# Predictions of a model fitted to DFT for materials that may not exist (not calculations)

formula; space group; system; functional; remark; result
Ta2Se on Ge(111); -; -; ML-r²SCAN with HSE06 band edges; this method failed a lab check; n-type Schottky barrier height 0.51 eV
niobium titanium chromium phosphide NbTi4Cr4P4; I4/m; (100) face; ML-r2SCAN; -; adsorption energy E_ads of C at the r2SCAN level 0.72 eV
Li-Rh-Pd compound LiRhPd2; Fm-3m; (111) face; ML-r2SCAN; -; adsorption energy E_ads of C at the r2SCAN level 1.75 eV
lanthanum titanium oxide LaTi2O4; I41/a; La and Ti on each other's sites, charge: 0; ML-r²SCAN+U; -; formation energy of a close antisite pair 3.35 eV
a-Hf-Ga-O (cation ratio Hf:Ga = 52:48); -; -; ML-r²SCAN+rVV10; a learned potential made the glass; formation energy per atom (E_form) -2.96 eV per atom
a-Al-Bi-Si-O (cation ratio Al:Bi:Si = 61:32:7); -; -; ML-r2SCAN; a learned potential made the glass; static dielectric constant 13.3
PrH2 (111) on top of Mo2N (101); -; -; ML-r²SCAN+rVV10; this method failed a lab check; work of separation W_sep 2.73 J/m2
gallium chromium sulfide Ga2Cr2S5; P63/mmc; -; ML-r²SCAN+rVV10; -; estimated VBM–CBM gap 0.06 eV
SnGeOF2; C2/m; -; ML-r²SCAN and r²SCAN+rVV10; -; optical dielectric constant 3.89
K2SiTe3; Pna21; -; ML-r2SCAN; -; me* 0.92 m_e
In0.5625Ga0.4375As/In0.875Al0.125As0.875Sb0.125 heterojunction on a (001) GaSb substrate; -; -; ML-HSE06 with spin–orbit coupling; this method failed a lab check; conduction-band offset (In0.875Al0.125As0.875Sb0.125 minus In0.5625Ga0.4375As) 0.11 eV
GaAs (100) covered by MgMoN2 (10-12), lattice match 2; -; -; ML-r²SCAN+rVV10 with HSE06 band edges; -; valence-band offset (MgMoN2 minus GaAs) 0.30 eV
Zn0.0625Cd0.9375Se/Cd0.5Mg0.5S0.4375Se0.5625 heterojunction on a (001) Zn0.125Cd0.875Se substrate; -; -; ML-HSE06 with spin–orbit coupling; this method failed a lab check; conduction-band offset (Cd0.5Mg0.5S0.4375Se0.5625 minus Zn0.0625Cd0.9375Se) 0.61 eV
BiGaO3/K0.5Ag0.5Ta0.25Nb0.75O3 heterojunction on a (001) AgNbO3 substrate; -; -; an ML model of a dielectric-dependent hybrid with spin–orbit coupling; this method failed a lab check; valence-band offset (BiGaO3 minus K0.5Ag0.5Ta0.25Nb0.75O3) 0.47 eV
magnesium tantalum oxide Mg4Ta2O9; P-3c1; (10-12) face, from the bulk band edges; ML-HSE06; -; E_vac − E_VBM 8.41 eV
samarium tungsten nitride SmWN3; Pna21; (100) face; ML-r2SCAN; 4f levels left out; E_vac − E_VBM 5.48 eV